Properties predicted by machine learning for possibly hypothetical materials (not calculations):

[ML-r2SCAN+rVV10] ZrAl2Ge [I4/mmm]: shear modulus = 75 GPa
[ML-r2SCAN+rVV10] TlAg2SbS4 [P3221]: shear modulus = 11.1 GPa
[ML-r2SCAN meta-GGA] SrBi3CuSe6 [Pmc21]: shear modulus = 17.5 GPa
[ML-r2SCAN meta-GGA] Zr3Ni7Te2 [P63/mmc]: shear modulus = 44.2 GPa